Calculated results with some random noise added

approximate HSE06 run on diamond cubic Si [Fd-3m], Al on Si's site next to Sn on Si's site (remark: Al_Si–Sn_Si(+1) may not be converged; Al_Si–Sn_Si(0) may not be converged; at or just beyond a band edge in HSE06) finished: (+/0) defect level below the bottom of the conduction band = 1.27 eV
approximate HSE06 run on monoclinic HfO2 [#14], Ca_Hf–Sn_Hf pair (remark: the host may rearrange around Ca_Hf–Sn_Hf(0)) finished: (0/2−) defect level above the top of the valence band = 1.06 eV
approximate HSE06 run on ZnO, F_i diffusion, 1- charge state finished: E_mig within the (0 0 1) plane = 0.89 eV
approximate HSE06 run on GaAs, In_Ga–V_Ga pair (remark: In_Ga–v_Ga can rearrange into a lower defect; v_Ga can rearrange into a lower defect) finished: association energy for In_Ga[0] + V_Ga[−] → (In_Ga-V_Ga)[−] (positive means attraction) = -0.24 eV